Calculated results with some random noise added

germanium, Ga replacing a Ge atom paired with a missing Ge atom; approximate HSE06; stabilization energy of the pair in Ga_Ge(-1) + v_Ge(0) + h⁺ → Ga_Ge–v_Ge(0): 0.82 eV
wurtzite AlN [P63mc], O_N substitution next to a vacant nitrogen site; approximate HSE06 (remark: O_N–v_N(+4) may not be converged); energy of the +4/+2 transition below the conduction band bottom: 5.81 eV
α-Al2O3, complex of the O_i defect and Si on the Al sublattice at nearest-neighbour separation; approximate HSE06; binding energy of the complex formed via Si_Al(+1) + O_i(0) → Si_Al–O_i(+1): 0.56 eV
monoclinic HfO2 [P21/c], Ca on Hf's site next to interstitial H; approximate HSE06; transition level below conduction band (-1/-3): 0.94 eV
quartz-type GeO2, F substituting for O paired with a H interstitial; approximate HSE06; binding energy (positive if they attract) (between neutral defects): 2.6 eV
rock-salt TiN, Mo on the Ti site paired with a Ti vacancy; approximate r2SCAN (remark: The test that the top is a first-order saddle didn't settle); migration energy (in all three dimensions): 3.95 eV
4H-SiC, complex of Cl at a site normally held by C and O at an interstitial site at nearest-neighbour separation; approximate HSE06; reaction energy gain for Cl_C(+1) + O_i(0) → Cl_C–O_i(+1): 3.49 eV
zinc-blende GaAs [F-43m], complex of substitutional Si on the As site and the Li_i defect at nearest-neighbour separation; approximate HSE06; E_B (neutral): 2.21 eV
ZB InP, vacancy left by a missing In atom next to Si at a site normally held by In; approximate HSE06 (remark: Si_In–v_In can rearrange into a lower defect); thermodynamic charge transition level (0/-1) from the valence band: 0.61 eV
cubic Y2O3 [Ia-3], one N atom in place of a host O atom directly beside the Ca_Y substitutional defect; approximate HSE06; reaction energy gain for Ca_Y(-1) + N_O(+4) → Ca_Y–N_O(+3): 1.98 eV
rock-salt MgO, 1NN complex of the O monovacancy with an empty Mg lattice site; approximate HSE06; reaction energy gain for v_Mg(-1) + v_O(+2) → v_Mg–v_O(+1): 2.18 eV
TaN [P-6m2], Mg_Ta-V_Ta pair, WC-type; approximate r2SCAN; migration enthalpy (within the (0 0 1) plane): 3.31 eV